Crystal	Symmetry	Functional	Result
La2CuGe	Amm2	ML-r2SCAN meta-GGA	plasma energy ħω_p 2.13 eV
Ti6VGa	Pm-3	ML-r2SCAN meta-GGA	plasma energy ħω_p 2.14 eV
Ga<sub>3</sub>Y<sub>9</sub>C<sub>2</sub>	P-3m1	ML-r2SCAN meta-GGA	plasma energy ħω_p 2.02 eV
ScTiPd6	P4/mmm	ML-r2SCAN meta-GGA	plasma energy ħω_p 3.63 eV
Sr<sub>2</sub>TaAs<sub>2</sub>WN	C2/m	ML-r2SCAN meta-GGA	plasma energy ħω_p 2.33 eV
Y<sub>2</sub>Pt<sub>3</sub>OSn<sub>4</sub>	P-4m2	ML-r2SCAN meta-GGA	plasma energy ħω_p 4.04 eV
Au<sub>3</sub>CuSc<sub>3</sub>	Imm2	ML-r2SCAN meta-GGA	plasma energy ħω_p 3.55 eV
FeZrP	Pnma	ML-r2SCAN meta-GGA	plasma energy ħω_p 1.96 eV
ZnCaC<sub>4</sub>	P6/mmm	ML-r²SCAN+rVV10	plasma energy ħω_p 5.20 eV
OsCrTlO<sub>6</sub>	P312	ML-r2SCAN meta-GGA	plasma energy ħω_p 1.15 eV
AuNiBaP	P4/nmm	ML-r2SCAN meta-GGA	plasma energy ħω_p 4.34 eV
Sc<sub>6</sub>CS<sub>2</sub>	P2<sub>1</sub>/c	ML-r²SCAN, from the Fermi surface	direction-averaged plasma frequency 1.64 eV
Pt<sub>2</sub>Ni<sub>5</sub>Sb	Fmmm	ML-r2SCAN meta-GGA	plasma energy ħω_p 3.78 eV
Pd<sub>2</sub>YSr<sub>2</sub>	P-6	ML-r2SCAN meta-GGA	plasma energy ħω_p 2.30 eV
La4AlIn3Au10	P1	ML-r2SCAN meta-GGA	plasma energy ħω_p 3.00 eV
In<sub>3</sub>Rh	Cmcm	ML-r2SCAN meta-GGA	plasma energy ħω_p 4.45 eV
Mg4CrTe2Se	P2/m	ML-r²SCAN+rVV10	plasma energy ħω_p 2.05 eV
Zn<sub>2</sub>AuMg	P6<sub>3</sub>mc	ML-r2SCAN meta-GGA	plasma energy ħω_p 6.55 eV
MnNiFeV	Pmmm	ML-r2SCAN meta-GGA	plasma energy ħω_p 4.55 eV
W<sub>2</sub>Ni<sub>2</sub>Fe<sub>21</sub>C<sub>8</sub>	Pm-3m	ML-r2SCAN meta-GGA	plasma energy ħω_p 2.10 eV
Pt<sub>4</sub>TiRhMn	P1	ML-r2SCAN meta-GGA	plasma energy ħω_p 2.88 eV
Rh<sub>11</sub>Pt<sub>8</sub>RuCr<sub>2</sub>Y	C2/m	ML-r2SCAN meta-GGA	plasma energy ħω_p 3.53 eV
Zr<sub>3</sub>CSe<sub>3</sub>	P2<sub>1</sub>/m	ML-r2SCAN meta-GGA	plasma energy ħω_p 2.19 eV
GaCu	Pm-3m	ML-r²SCAN+rVV10, from the Fermi surface	direction-averaged plasma frequency 9.01 eV